Machine-learning estimates, not calculations

Compound & Space group & System & Theory & Remark & Result \\
\hline
cuprite Cu2O & - & Si_Cu-H_i complex & ML-estimated HSE06 & - & E_bind (isolated defects minus complex) for Fermi level at the conduction band minimum 0.56 eV \\
Si2N2O & Cmc21 & P_Si-W_Si complex & ML-predicted HSE06 & - & E_bind (isolated defects minus complex) for Fermi level in the middle of the gap 0.39 eV \\
3C-GaP & - & Cl_P-N_P complex & ML-HSE06 & - & E_bind (isolated defects minus complex) for Fermi level at the conduction band minimum 0.36 eV \\
hexagonal La2O3 & - & Ga_O-S_O complex & ML-HSE06 & shallow levels aren't counted & (7+/5+) defect level above the top of the valence band 1.32 eV \\